Estimated by a model fitted to DFT

crystal; symmetry; case; functional; remark; result
polar orthorhombic HfO2; -; Ta on Hf's site next to Te on O's site; surrogate HSE06; shallow levels aren't counted; transition level above valence band (-2/-3) 5.25 eV
bixbyite In2O3; #206; defect pair of interstitial vanadium and a W dopant on an In site; ML-HSE06; -; binding energy of the complex for (W_In-vanadium_i)^{+3} from W_In^{+3} + vanadium_i^{+1} + e⁻ (energy released on pairing) -0.26 eV
Al2O3; C2/m; Ag migration by the interstitial mechanism, θ-phase, charge 0; ML-predicted r2SCAN; -; migration barrier 0.17 eV
4H-SiC; -; arsenic replacing a carbon atom paired with a H_i interstitial; estimated HSE06; -; binding energy of the neutral pair 2.71 eV
SnO2; P42/mnm; interstitial Zr atoms carrying total charge +2, rutile; ML-predicted r2SCAN; -; rate-limiting migration barrier 1.62 eV
wurtzite GaN; P63mc; Ga_N-Ge_Ga pair; surrogate HSE06; shallow levels aren't counted; transition level above valence band (+3/+2) 0.58 eV
crystalline InGaZnO4, with Ga and Zn ordered in rows; -; Re atom occupying a Ga site paired with Sc replacing a Ga atom; ML-predicted HSE06; -; pair binding energy at total charge 0 0.14 eV
silicon; -; Pt_Si-Ru_Si complex; ML-predicted HSE06; -; charge-neutral pair binding energy 1.35 eV
zinc-blende GaP; -; Y occupying one Ga site as a nearest neighbour of La at a site normally held by Ga; surrogate HSE06; -; binding energy (Fermi level at the valence band's top) -0.05 eV
α-quartz SiO2; -; Ge_Si-P_Si complex; surrogate HSE06; -; binding energy (positive if they attract) (Ge_Si(0) + P_Si(+1) → Ge_Si–P_Si(+1)) 0.09 eV
rutile TiO2; -; P occupying one Ti site and the Ti vacancy on neighbouring sites; surrogate HSE06; -; binding energy (positive if they attract) (P_Ti(+1) + v_Ti(-4) → P_Ti–v_Ti(-3)) 0.67 eV
wurtzite AlN; -; extra Cl atom between lattice sites directly beside a single Sc atom replacing Al; ML-estimated HSE06; -; binding energy (positive if they attract) (Sc_Al(0) + Cl_i(+1) → Sc_Al–Cl_i(+1)) 0.43 eV